Estimated by a model fitted to DFT

Calculations on mobile interstitial Au, q = +1 in BN (zinc-blende) with ML-HSE06 yield an activation energy for migration of 1.67 eV.
Calculations on Hf atom at an interstitial site carrying total charge +2 in ZrSiO4 [I41/amd] (zircon-type) with estimated HSE06 yield a migration barrier of 0.77 eV.
With ML-estimated HSE06, we obtain for Ni_int with charge +1 in SiC (4H) a migration energy of 1.61 eV.
Calculations on Sn_int, q = 0 in GaN (wurtzite) with surrogate r2SCAN yield an activation energy for migration of 1.45 eV.
Calculations on Sb atom at an interstitial site in the +3 charge state in YF3 (orthorhombic) with surrogate r2SCAN yield a rate-limiting migration barrier of 1.73 eV.
Calculations on the -3 state of the K_Mg–V_Mg complex in rock-salt MgO with ML-predicted HSE06 yield a migration energy of 2.37 eV.
Calculations on mobile interstitial Ge [+2] in AlAs (zinc-blende) with ML-predicted r2SCAN yield a hopping barrier for long-range diffusion of 1.47 eV.
Calculations on Mn on interstitial sites in charge state +2 in Si [Fd-3m] (diamond-cubic) with ML-estimated HSE06 yield a diffusion barrier of 0.75 eV.
With ML-r2SCAN, we obtain for Mn atom at an interstitial site [+3] in rutile GeO2 a migration enthalpy of 0.85 eV.
Calculations on Te_O bound to a nearest-neighbour O vacancy with charge 0 in monoclinic HfO2 with ML-estimated r2SCAN yield a migration barrier of 3.24 eV.
Calculations on W substituting Zn and migrating via a Zn vacancy carrying total charge 0 in ZnS [F-43m] (zinc-blende) with ML-r2SCAN yield a migration energy of 2 eV.
Calculations on phosphorus migration by the vacancy mechanism in ZnSe [F-43m] (zinc-blende, on Se's site, paired with a vacancy of Se, charge -1) with ML-predicted r2SCAN yield an energy barrier for diffusion (excluding formation) of 2.29 eV.